Rough figures, taken from calculations and perturbed at random

approximate r2SCAN gives Ni_i in the 0 charge state in HfO2 (P21/c) (monoclinic) a hopping barrier for long-range diffusion (within the (1 0 0) plane) of 1.75 eV.